Learned estimates of DFT results for possibly hypothetical materials (not first-principles results):

Within ML-r²SCAN, a neutral vacancy on the Ba sublattice (V_{Ba}) in Ba8Sr6Ni (R-3, rhombohedral) (barium-rich environment) is found to have a ΔEf of 0.79 eV.
an InGaAs (75% In)/AlAs heterostructure grown on AlAs0.4375P0.5625(001) was studied in ML-HSE06 with spin–orbit coupling (remark: this method failed a lab check), where its valence-band offset (In0.75Ga0.25As minus AlAs) equals 0.85 eV.
a (11-20)-oriented LaZr3N4 surface (P6_3/mmc, hexagonal) was studied in ML-r²SCAN, where its γ_surf equals 1.69 J/m2.
Within ML-r²SCAN, a (10-14)-oriented Mn12Ge5 surface (R32, rhombohedral) is found to have a γ_surf of 1.35 J/m2.